# A fitted model's guesses for known or invented materials

Formula & Space group & Case & Functional & Total magnetic moment change ΔM upon vacancy formation [Bohr magnetons] \\
\hline
Co₂Sb₂Pb₆S₁₇ & P1 & neutral Va_Pb defect & ML-r2SCAN+rVV10 & 0.004 \\
Ti₇MoN₈ & Amm2 & neutral Va_Ti defect & ML-r2SCAN & 0.006 \\
K7La14Cu3Te15 & Immm & neutral K vacancy & ML-r2SCAN+rVV10 & 0.006 \\
Sr₅V₃O₁₂Cl & P6₃/m & neutral Va_O defect & ML-r2SCAN+U & -0.006 \\
MgRaRu₂O₆ & Pmc2₁ & neutral Va_O defect & ML-r2SCAN & 0.019 \\
BeZn2Te3 & Cc & neutral Te vacancy & ML-r2SCAN+rVV10 & -0.003 \\
Li₃SbTe₃ & R3̄ & neutral Va_Te defect & ML-r2SCAN+rVV10 & -0.001 \\
WMoO₆ & Fm3̄m & neutral Va_O defect & ML-r2SCANh & 0.161 \\